Values estimated by a neural network for known or invented materials:

With ML-DFT (r2SCAN), we obtain for TaNbGaC (tantalum niobium gallium carbide) (space group P-6m2) a localised surface plasmon Q factor (−ε1/ε2) for 633 nm light of 0.00.